Machine-learning estimates, not calculations

PtGeSe (010) (Pca2_1) deposited on As2O5 (100) (P2_12_12_1) was studied in ML-estimated r2SCAN+rVV10, where its work of separation equals 0.89 J/m².
CdS (100) (F-43m) deposited on Ag3PO4 (100) (P-43n) was studied in ML-estimated r2SCAN+rVV10, where its work of separation equals 1.06 J/m².
Within ML-estimated r2SCAN+rVV10, Co (0001) (P6_3/mmc) deposited on LaPd3 (110) (Pm-3m) is found to have a work of separation of 3.06 J/m².
AgGaSe2 (103) (I-42d) deposited on LiRhO2 (0001) (R-3m) was studied in ML-estimated r2SCAN+rVV10, where its work of separation equals 0.49 J/m².
Within ML-estimated r2SCAN+rVV10, Ca(001) on YAlO3(100) (orthorhombic perovskite structure) (remark: this method failed a lab check: a work of adhesion's change between two substrates) is found to have a work of separation of 1.22 J/m².
Within ML-estimated r2SCAN+rVV10, the Li (110)–Li2CO3 (001) interface (remark: this method failed a lab check: a work of adhesion's change between two substrates) is found to have a work of separation of 0.59 J/m².
Within ML-estimated r2SCAN+rVV10, Ac (110) (Fm-3m) deposited on LaAsTe (001) (Pnma) (remark: this method failed a lab check: work of separation) is found to have a work of separation of 1.48 J/m².
SrTa2O6 (100) (Pnma) deposited on SrNb2O6 (010) (P2_1/c) was studied in ML-estimated r2SCAN+rVV10, where its work of separation equals 1.89 J/m².
Within ML-estimated r2SCAN+rVV10, Cu (110) (Fm-3m) deposited on LiGa (111) (Fd-3m) is found to have a work of separation of 1.94 J/m².
Ti6O (0001) (P-31c) deposited on GaSb (110) (F-43m) was studied in ML-estimated r2SCAN+rVV10 (remark: this method failed a lab check: work of separation), where its work of separation equals 2.48 J/m².
Within ML-estimated r2SCAN+rVV10, Mn2Au (103) (I4/mmm) deposited on CaBr2 (010) (Pnnm) (remark: this method failed a lab check: work of separation) is found to have a work of separation of 0.49 J/m².
Mo2B (101) (I4/mcm) deposited on CoSi (100) (P2_13) was studied in ML-estimated r2SCAN+rVV10, where its work of separation equals 4.39 J/m².